Neural-network predictions for materials that may not exist:

Compound	Space group	Functional	Remark	Result
junction between In₀.₀₆₂₅Ga₀.₉₃₇₅As₀.₆₂₅Sb₀.₃₇₅ and InₓAl₁₋ₓP (x = 0.3125) on GaAs(110)	-	ML-HSE06 + SOC	this method failed a lab check	valence band offset Ev(first layer) − Ev(second layer) 1.4 eV
Hf1 N6 Zn3 Zr2	C2/m	ML-r2SCAN	-	formation energy -1.1 eV per atom